# ML estimates for known or invented materials (not simulated directly)

| Formula | Theory | Remark | Result |
|---|---|---|---|
| glassy 25.8La2O3–42.8TiO2–31.4SrO (mol%) | ML-r²SCAN | a learned potential made the glass | predicted Eg (with band tails) 3.63 eV |
| glassy 96Ga2O3–4Ta2O5 (mol%) | ML-r²SCAN | a learned potential made the glass | predicted Eg (with band tails) 3.20 eV |
| glassy 96SiO2–4SrO (mol%) | ML-r²SCAN | a learned potential made the glass | predicted Eg (with band tails) 4.79 eV |
| glassy 58SiO2–23.5Y2O3–18.5TiO2 (mol%) | ML-HSE | a learned potential made the glass | predicted Eg (with band tails) 4.68 eV |
| amorphous As23Ge12Ga12S41Te12 | ML-HSE | a learned potential made the glass | predicted Eg (without band tails) 2.02 eV |
| amorphous As42Al39Mg19 oxide | ML-HSE | a learned potential made the glass | predicted Eg (with band tails) 4.74 eV |
| glassy Ge14Si11Te62Se13 | ML-HSE | a learned potential made the glass | predicted Eg (without band tails) 1.48 eV |
| amorphous Si67La19Mg12Ti2 oxide | ML-HSE | a learned potential made the glass | predicted Eg (with band tails) 5.38 eV |